Formula & Method & Interfacial energy [J/m2] \\
\hline
Nb/diamond(111) Schottky junction & ML-DFT-r2SCAN & 2.6 \\